Estimated by a model fitted to DFT

| Formula | Symmetry | System | Theory | Remark | Result |
|---|---|---|---|---|---|
| wurtzite GaN | - | nearest-neighbor pair of Lu on the Ga site and As substituting for N | estimated HSE06 | shallow levels aren't counted | +1/0 level, VBM-referenced 0.61 eV |
| rutile SnO2 | - | interstitial Cl beside a Sr_Sn substitution | estimated HSE06 | shallow levels aren't counted | thermodynamic charge transition level (+1/0) from the valence band 0.6 eV |
| alpha-Al2O3 | - | Ca_Al-P_Al complex | ML-HSE06 | shallow levels aren't counted | transition level above valence band (+1/-1) 5.3 eV |
| zinc-blende CdTe | - | complex of a Cu atom occupying a Cd site and Zn at a Cd site | estimated HSE06 | shallow levels aren't counted | thermodynamic charge transition level (0/-1) from the valence band 0.3 eV |
| rutile TiO2 | - | nearest-neighbor pair of Cu substituting for Ti and an Al atom occupying a Ti site | estimated HSE06 | shallow levels aren't counted | position of the 0/-1 level above the VBM 0.58 eV |
| zinc-blende GaAs | F-43m | missing Ga atom next to an extra, interstitial F atom | estimated HSE06 | shallow levels aren't counted | -1/-2 level relative to the VBM 0.57 eV |
| monoclinic HfO2 | - | complex of Ba on the Hf sublattice and a single Hf vacancy at nearest-neighbour separation | surrogate HSE06 | shallow levels aren't counted | ε(-4/-6) − E_V 3.08 eV |
| zinc-blende InP | - | Si at a site normally held by In directly beside Na at a site normally held by In | ML-predicted HSE06 | shallow levels aren't counted | transition level above valence band (+1/0) 0.01 eV |
| ZrSiO4 | I41/amd | Sc substituting for Si next to a Te_O substitution | surrogate HSE06 | shallow levels aren't counted | thermodynamic +1/0 level above the valence band 2.32 eV |
| rutile GeO2 | - | complex of an As_O substitution and an extra, interstitial Ni atom | ML-predicted HSE06 | shallow levels aren't counted | transition level above valence band (0/-1) 3.41 eV |
| HfSiO4 | I41/amd | S in place of one O atom next to a Na atom at an interstitial site | surrogate HSE06 | shallow levels aren't counted | E(+3/+1) − E_VBM 1.26 eV |
| CuAu-type InGaAs2 | - | Cu_Ga-La_Ga complex, an ordered alloy | ML-estimated HSE06 | shallow levels aren't counted | transition level above valence band (0/-1) 0.13 eV |